# Output of a DFT surrogate for possibly hypothetical materials (not calculations)

According to ML-r²SCAN+U, the Zn–Pd exchange defect in ZnPdF₆ (#148) (charge: 0) has a formation energy of a pair of neighbouring anti-site defects of 2.14 eV.

At the ML-r²SCAN+rVV10 level, Ga and Be on each other's sites in BeGa2Te4 (I-4) (charge: 0) shows a formation energy of a pair of neighbouring anti-site defects of 0.25 eV.